VCaTlCl6 (space group No. 149) / ML-r2SCAN+U+rVV10 / electron m* (∥ c) 6.7 m0
Mg2BPN4 (space group Pmn21) / ML-DFT-r2SCAN / widest gap in the phonon density of states 19 cm^-1
Sc2La2Ge2Te5S5 (space group No. 35) / ML-r2SCAN+rVV10 / volumetric mass density 4.95 g/cc
Mo9W3Se8S16 (space group I4mm) / ML-r2SCAN shifted to the HSE06 gap with spin–orbit coupling / refractive index perpendicular to the c axis at 589 nm 4.63